Compound, Symmetry, Method, Remark, Result
monoclinic ordered Hg0.5Mg0.5SiSb1.5P0.5, Pc, ML-r2SCANh, without LO-TO splitting, highest zone-center phonon 432 cm-1
"SrZr0.5Ti0.5O3/CaZr0.75Ti0.25O3, pseudomorphic on SrZr0.5Hf0.5O3(001)", -, an ML model of a dielectric-dependent hybrid + spin-orbit coupling, this method failed a lab check, electron barrier from the first layer into the second 0.1 eV
triclinic Al2MgO6Pt, P-1, ML-r2SCAN, -, hole mass 2.8 m_e
P63/mmc Mg(0001) on F-43m InP(110), -, ML-r2SCAN+rVV10, this method failed a lab check, work of separation 1.0 J/m²